ML-PBEsol gives the (0001) surface plane of Mn2EuP2 in P-3m1 a surface energy per unit area of 1.20 J m-2.
ML-r2SCAN gives the (100) surface of TaNbTl5O11 in Pmn21 a surface energy per unit area of 0.60 J m-2.
ML-r2SCAN predicts that the (100) surface plane of Ti4ZnN2 in Cmcm has a surface energy per unit area of 2.40 J m-2.
ML-r2SCAN predicts that the (101) surface of LaNi2Se2 in C2/c has a surface energy per unit area of 0.59 J m-2.
ML-r2SCAN gives the (001) surface plane of AgCu5CsP2 in P4/mmm a surface energy per unit area of 0.31 J m-2.
ML-r2SCAN gives the (100) surface plane of Zn12In4Ca13 in I-43m a surface energy per unit area of 0.79 J m-2.
ML-r2SCAN gives the (010) surface plane of Ga2CuSc3 in Cmcm a surface energy per unit area of 1.05 J m-2.
ML-r2SCAN predicts that the (201) surface plane of NbHf2Ge2 in P4/mbm has a surface energy per unit area of 2.02 J m-2.
ML-r2SCAN+rVV10 predicts that the (001) surface plane of WZr in Cmmm has a surface energy per unit area of 2.43 J m-2.
ML-r2SCAN gives the (010) surface of CsScSeS in Cc a surface energy per unit area of 0.30 J m-2.
ML-r2SCAN gives the (100) surface plane of VNa6O5Br in F-43m a surface energy per unit area of 0.46 J m-2.
ML-r2SCAN predicts that the (10-1) surface plane of Fe5Hf4Gd in P21/m has a surface energy per unit area of 1.67 J m-2.
ML-r2SCAN predicts that the (10-1) surface plane of BeHf2Si in P21/m has a surface energy per unit area of 2.09 J m-2.
ML-r2SCAN gives the (210) surface plane of elpasolite GdNaCs2Cl6 a surface energy per unit area of 0.25 J m-2.
ML-r2SCAN predicts that the (010) surface plane of Ga2NiLa in Cmcm has a surface energy per unit area of 1.03 J m-2.
ML-r2SCAN+rVV10 gives the (11-20) surface plane of NaGe2ErTe4 in R3m a surface energy per unit area of 0.56 J m-2.